Formula  Symmetry  Case  Theory  Remark  Result
NaSbO₃/LaScO₃ interface on a (001) KTa₀.₂₅Nb₀.₇₅O₃ substrate  -  -  an ML model of a dielectric-dependent hybrid + SOC  this method failed a lab check  conduction-band edge of the second layer above that of the first layer 3.9 eV
Ba₄Sr₁₂LaSbS₁₆  I4/m, tetragonal  -  ML-r2SCAN+rVV10  -  formation energy per atom -2.4 eV per atom
Sr3CoTi2O9  Pnma  (210) surface, from the bulk band edges  ML-DFT (r2SCAN)  -  valence band maximum below the vacuum level 6.2 eV
amorphous Se₄₀Sb₃₅Si₂₅  -  -  an ML model of a learned potential  -  mass density ρ_m 4.3 g/cm³
VAt₂  P6₃/mmc, hexagonal  temperature: 300  ML-r2SCAN+D4  -  isotropic average of the lattice thermal conductivity tensor at 300 K without isotopic disorder (phonon Boltzmann equation, r2SCAN meta-GGA) 5 W/(m K)
amorphous Si₀.₆₄Ta₀.₁₉Al₀.₁₇O₁.₅₉N₀.₂₈  -  -  an ML model of a learned potential  -  mass density ρ_m 3.5 g/cm³
Nb₁₄RhIr  Cmmm, orthorhombic  -  ML-DFT (r2SCAN)  without LO-TO splitting  maximum zone-center phonon frequency (no LO-TO splitting) 268 cm⁻¹
Nb₂O₅ (100)/BAs (111)B  -  -  ML-r2SCAN+rVV10  this method failed a lab check  work of separation per unit area 1.5 J/m^2
Ge₀.₆₈₇₅Si₀.₃₁₂₅/Ge interface on a (001) GaP₀.₆₈₇₅Sb₀.₃₁₂₅ substrate  -  -  ML-HSE06 + SOC  this method failed a lab check  valence-band edge of the first layer above that of the second layer -0.2 eV
Co₈CuNi₆Ir₁₅Pt₆  Cm, monoclinic  -  ML-DFT (r2SCAN)  -  plasma energy ħω_p 3.3 eV
Ti2TaSi2C2  P-3m1  -  ML-DFT (r2SCAN)  -  predicted bandgap energy 0.0 eV
Mn2Sn3O8  C2/m  (20-1) surface  ML-r2SCAN+U  -  valence band maximum below the vacuum level 5.7 eV